# Neural-network predictions for known or invented materials (not calculations)

| formula | symmetry | theory | remark | predicted energy gap [eV] |
|---|---|---|---|---|
| hexagonal Ca3As2O | P63/mmc, #194 | ML-HSE06 | - | 0.5 |
| triclinic AcSm2Al2GaO9 | P-1, #2 | ML-HSE06 | 4f levels left out | 6.1 |
| rhombohedral In3ClF2 | R3, #146 | ML-HSE06 | - | 2.0 |
| cubic CePdPt | F-43m, #216 | ML-GW (G0W0 from HSE06) | - | 0.3 |
| C8H13N3O5 | P21 | ML-HSE06 | - | 5.5 |
| orthorhombic YSi2N3 | Fddd, #70 | ML-HSE06 | - | 2.2 |
| NaBiSnGeSe3 | P63mc | ML-HSEsol | - | 0.4 |
| Al2VSe2S2 | P-3m1 | ML-GW (G0W0 from r²SCAN) | - | 1.9 |
| cubic VCrOSb | F-43m, #216 | ML-HSE06 | - | 0.0 |
| monoclinic LiTa13O33 | C2/m, #12 | ML-HSE06 | - | 4.1 |
| triclinic ScSiTe3 | P-1, #2 | ML-HSE06 | - | 1.4 |
| monoclinic C12H17Br3Se2S | Pc, #7 | ML-HSE06 | - | 3.4 |
| orthorhombic C14H14N2NiO5Cr2 | C2221, #20 | ML-HSE06 | - | 3.7 |
| monoclinic Cs2KYH6 | P21, #4 | ML-HSE06 | - | 3.8 |
| rhombohedral RbC5N5 | R-3, #148 | ML-evGW0 | - | 9.0 |
| orthorhombic Mg2Sc2AlIn2Po2 | Cmm2, #35 | ML-HSE06 | - | 0.0 |
| trigonal Li3NdAs2 | P-3m1, #164 | ML-HSE06 | 4f levels left out | 0.5 |
| tetragonal Fr4TlF5 | I4, #79 | ML-HSE06 | - | 5.3 |
| triclinic BaSn7Sb10 | P1, #1 | ML-DD-RSH-CAM with spin-orbit coupling | - | 0.3 |
| triclinic MgNb3Sn6Po | P1, #1 | ML-HSE06 | - | 0.0 |
| rhombohedral Na3ScBi2Se6 | R-3m, #166 | ML-DD-RSH-CAM with spin-orbit coupling | - | 1.9 |
| tetragonal Ni2ZnO3 | P4/mmm, #123 | ML-HSE06 | - | 3.4 |
| rhombohedral Na3Co(FeO2)6 | R-3, #148 | ML-HSE06 | - | 3.1 |
| trigonal AgCaTbF6 | P3, #143 | ML-HSE06 | 4f levels left out | 5.5 |
| trigonal Bi13As2 | P-3m1, #164 | ML-HSE06 | - | 0.0 |
| orthorhombic Cr2CoF10 | Pbam, #55 | ML-HSE06 | - | 2.2 |
| PtVO4 | P1 | ML-HSE06 | - | 1.7 |
| orthorhombic ScTa2Pt2AgSn3 | Imm2, #44 | ML-HSEsol | - | 1.0 |
| trigonal Sc3In4Sn6Bi3Se2S15 | P3m1, #156 | ML-HSE06 | - | 0.5 |
| orthorhombic BaIn2Se2Te2 | Cccm, #66 | ML-HSE06 | - | 2.2 |
| ScClF6 | Cmcm | ML-HSE06 | - | 5.3 |
| Cs2PtS2 | Immm | ML-DD-r²SCANH with spin-orbit coupling | - | 2.8 |